Estimated by a model fitted to DFT

formula & functional & ideal work of separation (W$_{sep}$) [J m⁻²] \\
\hline
Li$_{3}$Sb(100)/Ba$_{3}$P$_{14}$(010) stack & ML-r²SCAN+rVV10 & 0.55 \\